Estimated by a model fitted to DFT

{"formula": "Bi2O3 (10-1) with a Pt3Ge (112) overlayer", "xc": "surrogate r2SCAN+rVV10", "remark": "this method failed a lab check: work of separation", "work of separation [J/m²]": 0.75}
{"formula": "c-BN (100) with a Ti3AlC2 (0001) overlayer", "xc": "surrogate r2SCAN+rVV10", "remark": "this method failed a lab check: work of separation", "work of separation [J/m²]": 5.07}